ML-DFT (r2SCAN) predicts that the Fe6 K1 Mg1 Ta2 (111) surface (Fm-3m) has a surface energy of 1.03 J/m².